## spinel ZnSc₂O₄, N_{O} defect
ML-HSE results
remark: further charges may be stable
E(0/1-) - E_VBM: 2.1 eV

## Sn₇RuO₁₆ (#71), N_{O} defect
ML-HSE results
remark: further charges may be stable
E(0/1-) - E_VBM: 1.8 eV